Estimates for ideal, clean interfaces

[ML-r2SCAN+rVV10] Au(001)–TiO2-terminated BaTiO3(001) interface (remark: this method failed a lab check: a work of adhesion's change between two substrates): interface separation energy = 0.96 J m-2
[ML-r2SCAN+rVV10] Pm-3m NbIr3(110) on P21/m TaSe3(001): work of separation per unit area = 2.46 J m-2
[ML-r2SCAN+rVV10] Chevrel-phase Mo3Te4(10-11) on top of tetragonal HfSiS(001): work of separation per unit area = 0.46 J m-2
[ML-r2SCAN+rVV10] orthorhombic SrNbO3(010) on top of tetragonal BaNb4O6(100): work of separation per unit area = 3.98 J m-2
[ML-r2SCAN+rVV10] cubic LaRh2(111) on top of cubic Ar(111) (remark: this method failed a lab check: work of separation): work of separation per unit area = 0.12 J m-2
[ML-r2SCAN+rVV10] fcc Al(111) on top of CrB-type NiB(111): work of separation per unit area = 2.55 J m-2
[ML-r2SCAN+rVV10] orthorhombic K2PtS2(001) on top of tetragonal CdSnAs2(110): work of separation per unit area = 0.28 J m-2
[ML-r2SCAN+rVV10] Pm-3m AuZn(110) on Cmcm TaB(001): work of separation per unit area = 3.3 J m-2